Machine-learning estimates, not calculations

- interface between V(110) and B-terminated MgB2(10−14): surrogate r²SCAN+rVV10 (remark: this method has passed no lab check, and failed one on pairs that react) work of separation W_sep 3.51 J m⁻²
- P63/mmc Sm(0001) on I41/amd LuVO4(100): surrogate r²SCAN+rVV10 (remark: this method failed a lab check: work of separation) work of separation W_sep 2.11 J m⁻²
- hexagonal Tm(10-11)/orthorhombic Mo2C(101): surrogate r²SCAN+rVV10 work of separation W_sep 4 J m⁻²
- I4/mmm ZrAl3(001) on P42/mnm MgH2(100): surrogate r²SCAN+rVV10 (remark: this method failed a lab check: work of separation) work of separation W_sep 1.02 J m⁻²
- interface between Cr(110) and ScPO4(100): surrogate r²SCAN+rVV10 (remark: this method failed a lab check: a work of adhesion's change between two substrates) work of separation W_sep 0.94 J m⁻²
- R-3m Al4C3(0001) on P63/mmc GaSe(0001): surrogate r²SCAN+rVV10 work of separation W_sep 0.32 J m⁻²
- monoclinic TaSe3(001)/Nowotny–Juza LiZnP(110): surrogate r²SCAN+rVV10 (remark: this method failed a lab check: work of separation) work of separation W_sep 0.55 J m⁻²
- orthorhombic Ca3GeO(110)/rhombohedral YOF(01-12): surrogate r²SCAN+rVV10 work of separation W_sep 1.03 J m⁻²
- P-4m2 AlInP2(100) [zincblende (110)] on Cmc21 HfGeTe4(010): surrogate r²SCAN+rVV10 work of separation W_sep 0.37 J m⁻²
- R-3m LiPb(11-20) on I4/mcm Mo5Si3(101): surrogate r²SCAN+rVV10 work of separation W_sep 1.8 J m⁻²
- R-3m As(0001) on P63/mmc PtSb(10-10): surrogate r²SCAN+rVV10 work of separation W_sep 0.45 J m⁻²
- 3C-Ag(100)/tetragonal Ti5Si4(001): surrogate r²SCAN+rVV10 work of separation W_sep 2.48 J m⁻²
- interface between Pt(111) and WB(112): surrogate r²SCAN+rVV10 (remark: this method has passed no lab check, and failed one on pairs that react) work of separation W_sep 4.35 J m⁻²
- body-centered cubic Ra(110)/tetragonal MoSi2(101): surrogate r²SCAN+rVV10 work of separation W_sep 1.82 J m⁻²
- cubic CoAl(110)/rutile-type IrO2(101): surrogate r²SCAN+rVV10 work of separation W_sep 3.44 J m⁻²
- trigonal PtSe2(0001)/cubic Sc3InN(100): surrogate r²SCAN+rVV10 work of separation W_sep 1.94 J m⁻²
- trigonal Co2AlSi2(0001)/rhombohedral RbErS2(0001): surrogate r²SCAN+rVV10 (remark: this method failed a lab check: work of separation) work of separation W_sep 0.39 J m⁻²
- Pa-3 CuS2(110) on F-43m ZnSe(110): surrogate r²SCAN+rVV10 (remark: this method failed a lab check: work of separation) work of separation W_sep 0.7 J m⁻²
- hexagonal YGa2(0001)/D019 Ti3Al(10-10): surrogate r²SCAN+rVV10 work of separation W_sep 3.14 J m⁻²
- cubic Cu3Au(100)/cubic pyrochlore Ca2Ta2O7(100): surrogate r²SCAN+rVV10 (remark: this method failed a lab check: work of separation) work of separation W_sep 0.95 J m⁻²
- I4/mcm CuAl2(110) on Im-3m Ta(111): surrogate r²SCAN+rVV10 work of separation W_sep 4.62 J m⁻²
- FeB-type TiB(101)/hexagonal ZrNi3(10-11): surrogate r²SCAN+rVV10 work of separation W_sep 4.88 J m⁻²
- hexagonal Sr(0001)/rhombohedral Ga2O3(0001): surrogate r²SCAN+rVV10 (remark: this method failed a lab check: work of separation) work of separation W_sep 2.52 J m⁻²
- TiAl(101) on Ta2B(101) (CuAl2 structure): surrogate r²SCAN+rVV10 (remark: this method has passed no lab check, and failed one on pairs that react) work of separation W_sep 3.94 J m⁻²